Estimates for ideal, clean interfaces

Mn₂Au(001) [I4/mmm] on a Ti₆Ge₅(110) [Ibam] substrate
functional: estimated r²SCAN+rVV10
work of separation: 3.3 J/m²

Cmcm BaPd(010) on Pnma BaCO3(100)
functional: estimated r²SCAN+rVV10
remark: this method failed a lab check: work of separation
work of separation: 0.5 J/m²

Nb₂Se(100) [C2/m] on a Nb₅N₆(0001) [P6₃/mcm] substrate
functional: estimated r²SCAN+rVV10
work of separation: 1.7 J/m²

P-6m2 WN(10-10) on C2221 BaNb2O6(021)
functional: estimated r²SCAN+rVV10
remark: this method failed a lab check: work of separation
work of separation: 0.4 J/m²

Sn(110) [I4₁/amd] on a Ru₅Si₃(010) [Pbam] substrate
functional: estimated r²SCAN+rVV10
work of separation: 2.9 J/m²

Ti₂AlC(0001) [P6₃/mmc] on a Ti₈C₅(0001) [R3̄m] substrate
functional: estimated r²SCAN+rVV10
work of separation: 5.5 J/m²

Zr(0001) deposited on Ca-terminated CaZrO₃(010) (orthorhombic perovskite type)
functional: estimated r²SCAN+rVV10
remark: this method failed a lab check: a work of adhesion's change between two substrates
work of separation: 1.7 J/m²

TiC(100) [Fm3̄m] on a ZnGa₂O₄(100) [Fd3̄m] substrate
functional: estimated r²SCAN+rVV10
remark: this method failed a lab check: work of separation
work of separation: 1.5 J/m²

Au(001) deposited on AlN(101̄0) (wurtzite type)
functional: estimated r²SCAN+rVV10
remark: this method failed its lab check
work of separation: 1.9 J/m²

P63/mmc Re(10-11) on Pm-3n Mo3Ge(100)
functional: estimated r²SCAN+rVV10
work of separation: 5.4 J/m²

ZrTe₅(010) [Cmcm] on an AgAuF₄(112) [I4/mcm] substrate
functional: estimated r²SCAN+rVV10
remark: this method failed a lab check: work of separation
work of separation: 0.5 J/m²

Zr₅Te₄(110) [I4/m] on an Ag₂ZnSnS₄(001) [I4̄2m] substrate
functional: estimated r²SCAN+rVV10
remark: this method failed a lab check: work of separation
work of separation: 0.8 J/m²